Estimated by a model fitted to DFT

Compound  Case  Functional  Binding energy of the complex for As_{Hf}⁺ + V_{Hf}⁻ -> (As_{Hf}–V_{Hf})⁰ (energy cost of separating the pair) [eV]
baddeleyite-type HfO₂  vacancy on the Hf sublattice neighboring a substitutional As impurity at the Hf site  ML-estimated DFT-HSE06  0.93